Surrogate-model predictions for materials that may not exist (not first-principles results).

Crystal; Symmetry; Case; Method; Remark; Result
orthorhombic IrCuGaAl; Cmme; -; ML-DFT-r2SCAN; -; bulk modulus K 193 GPa
InGaSb (In fraction 0.4375)/In0.875Al0.125As0.75Sb0.25 heterojunction on a (001) In0.25Al0.75Sb substrate; -; -; ML-HSE06 + spin-orbit coupling; this method failed a lab check; CBO (second layer − the first layer) -0.49 eV
triclinic MnOsO4; P-1; -; ML-DFT-HSE06; -; electronic contribution to the dielectric constant 10.0
orthorhombic SrLu2S4 (1 1 1) surface; Pnma; -; ML-DFT-r2SCAN; -; surface energy γ 0.84 J m-2
tetragonal Sr2AgGa3Al4; P-4m2; -; ML-DFT-r2SCAN; -; predicted electronic band gap 0.00 eV
cubic Ca3AsCl3; Pm-3m; -; ML-r2SCAN+rVV10; -; valence-band hole effective mass 0.54 m0
triclinic Ba11Ta6S26; P1; -; ML-r2SCAN+rVV10; -; predicted electronic band gap 1.17 eV
orthorhombic CuCoON; Pca2_1; temperature: 300; ML-DFT-r2SCAN; -; lattice contribution to the thermal conductivity at room temperature (directional average, single isotope per element, r2SCAN + BTE) 9.8 W/(m K)